# ML estimates (not calculations)

When AgCo5Se8 in F-43m, cubic is calculated with ML-r2SCAN (remark: without LO-TO splitting), the top zone-centre optical mode is 294 cm^-1.
We ran ML-r2SCAN+U on O8Pd3Zn2 in C2/m, monoclinic (remark: without LO-TO splitting) and found that its top zone-centre optical mode is 662 cm^-1.
When KNaO in I4/mmm, tetragonal is calculated with ML-r2SCAN (remark: without LO-TO splitting), the top zone-centre optical mode is 337 cm^-1.
When Mg2Y in Fd-3m is calculated with ML-r2SCAN (remark: without LO-TO splitting), the top zone-centre optical mode is 286 cm^-1.
We ran ML-r2SCAN on Fe2KS3 in Cmce, orthorhombic (remark: without LO-TO splitting) and found that its top zone-centre optical mode is 402 cm^-1.
We ran ML-r2SCAN on GeS3Zn in P4/mmm, tetragonal (remark: without LO-TO splitting) and found that its top zone-centre optical mode is 444 cm^-1.
When iron arsenide (FeAs) in P6_3/mmc, hexagonal is calculated with ML-r2SCAN (remark: without LO-TO splitting), the top zone-centre optical mode is 282 cm^-1.
When Mn3NbSe4 in P-43m, cubic is calculated with ML-HSEsol (remark: without LO-TO splitting), the top zone-centre optical mode is 284 cm^-1.
We ran ML-r2SCAN on zinc orthostannate (Zn2SnO4) in P4_322, tetragonal (remark: without LO-TO splitting) and found that its top zone-centre optical mode is 661 cm^-1.
When Rb3AsO4 in P63 is calculated with ML-r2SCAN (remark: without LO-TO splitting), the top zone-centre optical mode is 822 cm^-1.
When Mn5Sb4 in P-6m2 is calculated with ML-r2SCAN+rVV10 (remark: without LO-TO splitting), the top zone-centre optical mode is 235 cm^-1.
We ran ML-r2SCAN+U on BaCr2O8PbTe in P-1, triclinic (remark: without LO-TO splitting) and found that its top zone-centre optical mode is 843 cm^-1.
When LaMoO7Rh2 in C2, monoclinic is calculated with ML-r2SCAN (remark: without LO-TO splitting), the top zone-centre optical mode is 728 cm^-1.
We ran ML-r2SCAN on ThPd2 in P63/mmc (remark: without LO-TO splitting) and found that its top zone-centre optical mode is 167 cm^-1.
When O7Pb2Y2 in Fd-3m, cubic is calculated with ML-r2SCAN (remark: without LO-TO splitting), the top zone-centre optical mode is 650 cm^-1.
When Ga4O15Sr6Y2 in C2, monoclinic is calculated with ML-r2SCAN (remark: without LO-TO splitting), the top zone-centre optical mode is 771 cm^-1.